| Crystal | Space group | Method | Second-order elastic constant C<sub>44</sub> [GPa] |
|---|---|---|---|
| Y<sub>5</sub>NiCo<sub>4</sub> | Amm2 | ML-r²SCAN | 28.4 |
| TlCu(CO<sub>3</sub>)(OH) | P6<sub>3</sub>/m | ML-r2SCAN+rVV10 | 17.7 |
| Mg<sub>5</sub>Ga<sub>2</sub>Sb | I4/mcm | ML-r²SCAN | 18.8 |
| Sc<sub>3</sub>Pd<sub>8</sub> | R-3m | ML-r²SCAN | 53.4 |
| Ti13Co3RhAu3 | P2/m | ML-r²SCAN | 69.8 |
| Zr3Ta3In2P4N | P63/mmc | ML-r²SCAN | 70.3 |
| Ba<sub>8</sub>NdMg<sub>2</sub> | C2/m | ML-r²SCAN | 7.0 |
| In<sub>10</sub>Pb<sub>3</sub>Sb<sub>3</sub> | P4/mmm | ML-r²SCAN | 6.6 |
| In<sub>6</sub>NiAg<sub>2</sub> | P-62m | ML-r²SCAN | 21.9 |
| dihafnium nitride (Hf<sub>2</sub>N) | Fd-3m | ML-r²SCAN | 94.2 |
| Sr3Ta3Ga10Ag3Ir4 | R-3m | ML-r²SCAN | 51.8 |
| BaCd<sub>2</sub>As | R3m | ML-r2SCAN+rVV10 | 16.4 |
| Ni<sub>2</sub>HfAl | Fm-3m | ML-r²SCAN | 67.2 |
| BaNiCuSi | R3m | ML-r²SCAN | 9.8 |
| Sr<sub>2</sub>YbFe<sub>2</sub>BiO<sub>9</sub> | P2<sub>1</sub>/c | ML-r2SCAN+U | 82.9 |
| CrMg<sub>8</sub> | I4/mmm | ML-r²SCAN | 42.1 |